Estimates, from a fitted model

ML-estimated E_g [electronvolts]
La₄InBiS₉, 1.81
CdSe₀.₈₈S₀.₁₂, 1.74
CuIn₀.₆₂Ga₀.₃₈S₂ (No. 122), 1.79
GaTa₀.₈V₃.₂Se₈, 0.21
MgNi2CdTe4 (I-42m), 0.49
KCrRh₄W₂O₁₂, 1.18
Ga₁.₉₂Cu₀.₀₈Se₂.₈, 2.02
Mo₂V₂S₁₁, 1.05
Nd₂TiMnO₆ (No. 14), 1.86
Pr₀.₃Ce₀.₇N, 0.98
Cs1.6K0.4PdBr6, 1.52
CuAl₀.₈₃Ga₀.₁₇Te₂ (No. 122), 1.85
Ge₀.₉₄Si₀.₀₆, 0.78
NbS₀.₈O₁.₂, 0.66
SrCuSe₂, 0.98
Eu₃Sc₄O₉, 2.43
SrFe₂O₃F₂ (No. 157), 2.24
RbPZnO₄, 6.34
LiNb₃(SO₆)₂, 3.43
AgCo9O14, 1.04
In₀.₈₄Au₀.₁₆N (No. 216), 1.01
Zr₀.₀₅Si₀.₉₅S₃, 2.59
RbCeFeTe₃, 0.90
C₉H₅ClN₀.₉₈I₀.₀₂O₂, 2.11